Machine-learning estimates, not calculations

estimated HSE06 predicts that the Ag_Cd substitutional defect paired with F on the Te sublattice at nearest-neighbour distance in zinc-blende CdTe (F-43m) has an energy lowering upon pairing, Ag_Cd(-1) + F_Te(+1) → Ag_Cd–F_Te(0) of 0.62 eV.
ML-estimated HSE06 predicts that C on O's site next to a vacancy of La in A-type La2O3 (remark: shallow levels aren't counted) has a +5/+3 charge-state transition energy above the VBM of 0.96 eV.